Predictions of a model fitted to DFT for possibly hypothetical materials

ML-hybrid DFT (HSE06) run on FrBiS2O8 (space group No. 148), S-site vacancy (VS) (remark: further charges may be stable) finished: transition level above valence band (0/-1) = 2.63 eV
ML-r²SCAN+rVV10 run on lutetium nickel phosphide (LuNi4P2) (space group No. 136), neutral P-site vacancy (VP), P-rich regime finished: formation energy = 3.62 eV
ML-DFT (r2SCAN) run on TaVSi (space group Pnma), (031) surface finished: work function = 4.41 eV
ML-DFT (r2SCAN) run on amorphous Hf0.66Si0.16Mg0.11W0.07O1.96 (remark: a learned potential made the glass) finished: static dielectric constant = 14.5
ML-DFT (r2SCAN) run on Mn4La2SiGeC (space group No. 44) finished: plasma frequency = 1.35 eV
ML-DFT (r2SCAN) run on Zn2Ga2O5 (space group C2221) finished: static dielectric constant = 9.0
ML-r²SCAN with HSE06 band edges run on Be2Si2As3P (space group No. 5), Al at the Si position (AlSi) (remark: further charges may be stable) finished: transition level above valence band (0/-1) = 0.04 eV
ML-r²SCAN+rVV10 run on Sc6VGe2S6 (space group Cmcm), Ge and Sc on each other's sites, charge: 0 finished: energy to exchange two nearby atoms = 4.45 eV
ML-DFT (r2SCAN) run on intermetallic Y5Ir4In (space group No. 123) finished: plasma frequency = 3.93 eV
ML-DFT (r2SCAN) run on zinc indium tungsten sulfide (ZnInWS4) (space group No. 44) finished: formation energy = -0.71 eV per atom
ML-DFT (r2SCAN) run on strontium magnesium hydride (SrMgH4) (space group No. 36) finished: electronic permittivity = 3.83
ML-DFT (r2SCAN) run on Na2S (space group Fm-3m), (111) surface finished: surface energy = 0.31 J/m²